Estimates, from a fitted model

For each compound: ML-estimated bandgap [eV]; ML-estimated volume per atom [Å³]; ML-estimated high-frequency dielectric constant; ML-estimated Debye temperature [kelvins]; ML-estimated bulk modulus B [GPa]
ZrCo₂C₄N₄Cl₈ = 3.31 21.3 3.2 200 15.4
Cu₄Pt₇S₁₆ = 0.56 17.69 14 270 104
Rb2PPd3O6 = 1.87 16.82 3.7 230 38.9
Ca₂H₂C₃N₆ = 4.45 11.72 3.4 450 60
KInS₃ = 2.45 26.3 4.7 210 25.1
Ti₀.₉Ge₀.₁O₂ = 3.23 10.87 5.7 670 197
Tl₂Hg₃Se₀.₀₂S₃.₉₈ = 2.02 25.3 7.5 120 27.0
Gd₃.₄₄Sc₀.₅₆S₆ = 2.00 22.1 7.4 290 84